These calculated values have been blurred a little, so none is exact

aluminium nitride, boron on the aluminum site complexed with boron on the aluminum site | approximate hybrid DFT (HSE06) (remark: some electrons of B_Al–B_Al(-2) may be the host's own) | trap level E$_t$ − E$_v$ (0/2−) 5 eV
quartz (silicon(IV) oxide) (space group P3$_2$21), boron on the silicon site complexed with lithium in an interstitial position | approximate hybrid DFT (HSE06) | trap level E$_t$ − E$_v$ (1+/0) 0.75 eV
cubic diindium trioxide, carbon on the oxygen site complexed with the oxygen vacancy | approximate hybrid DFT (HSE06) (remark: the host may rearrange around C_O–v_O(+4)) | trap level E$_t$ − E$_v$ (4+/0) 1.93 eV
gallium mononitride, manganese on the gallium site complexed with the nitrogen vacancy | approximate hybrid DFT (HSE06) | trap level E$_t$ − E$_v$ (0/1−) 3.43 eV
α-Al2O3 (space group R-3c), Ca on Al's site next to Y on Al's site | approximate hybrid DFT (HSE06) | trap level E$_t$ − E$_v$ (1+/0) 1.1 eV
monoclinic hafnium(IV) oxide (space group P2$_1$/c), fluorine on the oxygen site complexed with silicon on the hafnium site | approximate hybrid DFT (HSE06) | trap level E$_t$ − E$_v$ (0/1−) 4.56 eV
hexagonal lanthanum sesquioxide (space group P$\bar{3}$m1), oxygen interstitial complexed with an oxygen interstitial | approximate hybrid DFT (HSE06) | trap level E$_t$ − E$_v$ (0/2−) 1.84 eV
3C-carborundum, aluminum on the silicon site complexed with boron on the carbon site | approximate hybrid DFT (HSE06) | trap level E$_t$ − E$_v$ (1−/2−) 1.67 eV
indium gallium zinc oxide (space group P2/m), magnesium on the zinc site complexed with an oxygen interstitial, atomically ordered alloy | approximate hybrid DFT (HSE06) | trap level E$_t$ − E$_v$ (0/2−) 2.88 eV
gallium(III) antimonide, tellurium on the antimony site complexed with the gallium vacancy | approximate hybrid DFT (HSE06) | trap level E$_t$ − E$_v$ (1−/2−) 0.28 eV
elemental silicon, substitutional aluminum impurity complexed with a substitutional platinum impurity | approximate hybrid DFT (HSE06) | trap level E$_t$ − E$_v$ (1+/0) 0.96 eV
tetragonal germanium(IV) oxide, gallium on the germanium site complexed with gallium on the germanium site | approximate hybrid DFT (HSE06) | trap level E$_t$ − E$_v$ (0/1−) 0.74 eV
HfZrO4 (space group Pc), vacancy of Zr next to interstitial H, an ordered alloy | approximate hybrid DFT (HSE06) (remark: the host may rearrange around v_Zr–H_i(+2); a lower state of v_Zr–H_i(+2) may be missing; the host may rearrange around v_Zr–H_i(+1)) | trap level E$_t$ − E$_v$ (2+/1+) 0.19 eV
hafnon (hafnium(IV) silicate), boron on the silicon site complexed with phosphorus on the silicon site | approximate hybrid DFT (HSE06) | trap level E$_t$ − E$_v$ (2+/1+) 0.75 eV
C-type yttrium sesquioxide, fluorine on the oxygen site complexed with nitrogen on the oxygen site | approximate hybrid DFT (HSE06) | trap level E$_t$ − E$_v$ (0/2−) 5.12 eV
ZrSiO4 (space group I41/amd), La on Zr's site | approximate hybrid DFT (HSE06) | trap level E$_t$ − E$_v$ (0/1−) -0.24 eV
beta-trisilicon tetranitride (space group P6$_3$/m), carbon on the silicon site complexed with oxygen on the nitrogen site | approximate hybrid DFT (HSE06) (remark: some electrons of C_Si–O_N(-3) may be the host's own; C_Si–O_N(-7) can rearrange into a lower defect; the host may rearrange around C_Si–O_N(-7); C_Si–O_N(-7) may not be converged; some electrons of C_Si–O_N(-7) may be the host's own) | trap level E$_t$ − E$_v$ (3−/7−) 5.89 eV
diamond (carbon), substitutional germanium impurity complexed with a substitutional tin impurity | approximate hybrid DFT (HSE06) (remark: Ge_C–Sn_C(+2) may not be converged; Ge_C–Sn_C(+1) may not be converged) | trap level E$_t$ − E$_v$ (2+/1+) -0.25 eV
BN (space group F-43m), Mg on B's site next to Si on B's site | approximate hybrid DFT (HSE06) | trap level E$_t$ − E$_v$ (1+/0) 0.74 eV
monoclinic zirconium(IV) oxide (space group P2$_1$/c), scandium on the zirconium site complexed with the oxygen vacancy | approximate hybrid DFT (HSE06) (remark: at or just beyond a band edge in HSE06) | trap level E$_t$ − E$_v$ (1−/2−) 5.77 eV